ML estimates for materials that may not exist:

At the ML-r²SCAN+rVV10 level, amorphous Ta0.36Zr0.34Al0.3Ox (remark: a learned potential made the glass) shows an energy of formation from the elements of -3.29 eV atom⁻¹.

According to ML-r²SCAN+rVV10, tetragonal ZnSiP2 (zinc silicon diphosphide) (P-4m2) (temperature: 300) has an average lattice thermal conductivity κ_L at 300 K without isotope scattering (Boltzmann transport equation, r2SCAN) of 46 W/m·K.

According to ML-DFT (r2SCAN), triclinic HgIn4O7 (P1) (at 300 kelvin) has a κ_L (isotopically pure) of 3.10 W/m·K.

At the ML-hybrid DFT (HSE06) level, a N-on-S substitution (N_S) in orthorhombic B3Pd2PtS6 (Pna2_1) (remark: further charges may be stable) shows a (−1/0) charge transition level above the VBM of 0.25 eV.

According to ML-DFT (r2SCAN), the (100) surface of AgInZrS4 (Imma) (from the bulk band edges) has an IP of 5.96 eV.

According to ML-RPBE, the (010) surface of Pd3BeCu2 (Cmmm) has a RPBE ΔE_ads(*Cl) of -0.70 eV.

At the ML-r²SCAN+rVV10 level, orthorhombic Ba3Li3V12Zn14Sb3Pd3 (Cmcm) shows a K_0 of 68 GPa.

According to ML-r²SCAN+rVV10 with HSE06 band edges, Immm RbO(001) on top of C2/m Ga2O3(100), lattice match 2 has a barrier height for holes going from RbO to Ga2O3 of 3.40 eV.